Estimates for ideal, clean interfaces

{"formula": "Pb(111) on Sr-ended SrHfO3(010) (orthorhombic perovskite structure)", "xc": "ML-estimated r2SCAN+rVV10", "remark": "this method failed a lab check: a work of adhesion's change between two substrates", "interfacial work of separation [J/m2]": 0.57}